About these data: all values are estimated by a machine-learned model of the named method and are neither calculated nor measured. Some random noise has been added.

With the ML-estimated r2SCAN functional, the relaxed work of separation for an interface holding N impurities at 3.8e14 cm⁻² between Na(110) and B-ended aluminium diboride-type ZrB2(0001) (remark: not checked against measurements) works out to 1.2 J/m2.
The ML-estimated r2SCAN+rVV10 data give the work of separation (relaxed, with the impurity staying on whichever surface gives the lower energy) for a film of NiAl(110) on rock salt-type TaN(110) with B at a coverage of 0.21 ML at the interface (remark: this method has passed no lab check, and failed one on pairs that react) as 3.7 J/m².
We consider Tl(0001)/B-ended W2B(001) (CuAl2 structure) with 8.1 atoms/nm² of F between film and substrate (remark: not checked against measurements), for which the ML-estimated r2SCAN work of separation after relaxation is about 0.2 J/m2.
For Pd(001) on ZrO2(-111) (baddeleyite structure) with P at an areal density of 3.4 nm^-2 trapped beneath the film (remark: this method failed a lab check: a work of adhesion's change between two substrates), the interfacial work of separation (both surfaces relaxed, impurity retained by the one that binds it more strongly) at the ML-estimated r2SCAN+rVV10 level of theory is about 1.0 J/m2.
We consider a film of In(101) on NiSi2(110) (fluorite structure) with C at 9.8 atoms per nm² at the interface (remark: this method has passed no lab check, and failed one on pairs that react), for which the ML-estimated r2SCAN+rVV10 relaxed work of adhesion is 1.2 J/m².
Within the ML-estimated r2SCAN+rVV10 approximation, the relaxed work of adhesion for the W(110)/TaN-ended ε-Fe2N-type Ta2N(10-11) interface after the addition of C at a coverage of 0.30 ML (remark: this method has passed no lab check, and failed one on pairs that react) takes the value 3.8 J/m2.
